Estimates from a network trained on simulations for possibly hypothetical materials (not first-principles results)

When BaPtY2 (space group Cmcm) is calculated with ML-r2SCAN+rVV10, the bulk modulus K is 34.2 GPa.